Machine-learning estimates, not calculations

Compound; Theory; Remark; Work of separation [J/m²]
P6_3/mmc cadmium(10-10) on a Pm-3m nickel monoaluminide (110) substrate; ML-estimated r²SCAN+rVV10; -; 1.91
Fm-3m magnesium selenide (100) on a Fd-3m germanium(110) substrate; ML-estimated r²SCAN+rVV10; -; 0.63
P63/mmc Os(10-10) on Pnma LaInO3(100); ML-estimated r²SCAN+rVV10; this method failed a lab check: work of separation; 2.51
Fddd titanium disilicide (001) on a Fm-3m cobalt(110) substrate; ML-estimated r²SCAN+rVV10; -; 4.26
P3_121 IrGe4(10-11) on a P6_3/mmc hafnium(10-10) substrate; ML-estimated r²SCAN+rVV10; -; 3.54
Fm-3m copper(111) on a Fd-3m YIr2(110) substrate; ML-estimated r²SCAN+rVV10; -; 3.39
molybdenum(110)/tantalum monoboride (101) (CrB type); ML-estimated r²SCAN+rVV10; this method has passed no lab check, and failed one on pairs that react; 4.64
P-6m2 tungsten carbide (11-20) on a P6_3mc zinc sulfide (10-10) [4H polytype] substrate; ML-estimated r²SCAN+rVV10; this method failed a lab check: work of separation; 1.56
P4/mmm iron platinum (100) on an I-42d copper gallium diselenide (110) substrate; ML-estimated r²SCAN+rVV10; this method failed a lab check: work of separation; 1.72
Fm-3m Ni(110) on Imma Zn2SnO4(100) [spinel (110)]; ML-estimated r²SCAN+rVV10; this method failed a lab check: work of separation; 2.03
P4/mmm platinum manganese (110) on a F-43m HoNiSb(110) substrate; ML-estimated r²SCAN+rVV10; this method failed a lab check: work of separation; 2.7
I-42d SiO2(001) on R-3m KLaTe2(10-14); ML-estimated r²SCAN+rVV10; -; 1.54
Pm-3m YPd3(100) on Pnma CoB(210); ML-estimated r²SCAN+rVV10; -; 3.8
P-4m2 CdZnTe2(112) [zincblende (110)] on a P2_1/m vanadium pentoxide (001) substrate; ML-estimated r²SCAN+rVV10; -; 0.47
P6_3/mmc Hf3Al3C5(0001) on a R-3m PtCoO2(11-20) substrate; ML-estimated r²SCAN+rVV10; -; 3.59
Cmcm TiSi2(001) on R-3m RbHoO2(10-11); ML-estimated r²SCAN+rVV10; this method failed a lab check: work of separation; 0.72
Pnma iron carbide (010) on a P6/mmm magnesium diboride (10-10) substrate; ML-estimated r²SCAN+rVV10; -; 5.14
Cmcm hafnium digermanide (021) on a Cmcm Hf3AlN(001) substrate; ML-estimated r²SCAN+rVV10; -; 2.72
Cmce potassium peroxide (110) on a F-43m gallium phosphide (110) substrate; ML-estimated r²SCAN+rVV10; -; 0.68
Fm-3m hafnium carbide (100) on a P-6m2 tungsten mononitride (10-12) substrate; ML-estimated r²SCAN+rVV10; -; 3.34
F-43m VFeSb(110) on a P-4m2 InGaP2(100) [zincblende (110)] substrate; ML-estimated r²SCAN+rVV10; -; 2.71
R-3m PdCoO2(01-15) on a P4/nmm indium bismuthide (001) substrate; ML-estimated r²SCAN+rVV10; -; 1.7
R-3m La2GeI2(0001) on a P2_1/m PbTi3O7(001) substrate; ML-estimated r²SCAN+rVV10; -; 0.27
I-42d CuPN2(101) on F-43m CuI(110); ML-estimated r²SCAN+rVV10; -; 0.87